Estimates, from a fitted model

Columns: ML-estimated band gap energy [eV]; ML-estimated Debye temperature Θ_D [K]; ML-estimated dielectric constant; ML-estimated atomic volume Ω [Å³ per atom]
WO1.8Se0.2, 1.13 391 15 11.7
Si$_{1.5}$Ge$_{1.5}$N$_4$, 4.41 757 9 11.2
AgScGeS4, 2.09 271 13 21
AlAsS$_4$ (space group I$\bar{4}$, tetragonal), 2.82 249 8 24
DyNaS3, 2.39 249 12 23
MnTe$_{1.8}$Se$_{0.2}$, 0.71 211 21 27
Cd$_{0.997}$Sb$_{0.003}$O, 2.45 344 18 13.0
Tb2Te3, 0.76 203 21 31
Al0.6208Fe0.0192In0.13Ga0.23N, 3.50 702 10 11.2
SrAg$_2$SiTe$_4$, 1.13 153 14 30
BeC0.96B0.04N2, 4.69 654 5.9 10.4
La$_2$O$_{0.75}$Se$_{2.25}$, 2.30 238 19 25
Hg$_3$LiS$_5$Sc, 2.03 191 17 22
CoSnS3, 1.11 280 14 19.4
In$_{0.9}$Ga$_{0.08}$As$_{0.92}$P$_{0.1}$, 0.58 252 15 27
Cs$_2$CdSn$_2$Se$_6$, 2.03 139 9 34
NaBr$_{0.3}$Cl$_{0.7}$, 7.56 278 6.0 24
Ca$_3$NdGeSbO$_5$, 2.17 363 17 16.8
HgAs$_4$S$_8$, 2.04 181 25 23
Ga0.3Te3Bi1.7, 0.22 156 100 33
In$_{0.85}$Ni$_{0.15}$BiO$_3$, 2.83 318 44 13.9
Cu$_3$LiScSe$_4$, 1.76 241 10 20
Rb0.8Cs0.2PrSe2, 2.87 201 11 33
InAs$_{0.48}$P$_{0.52}$, 0.88 268 14 26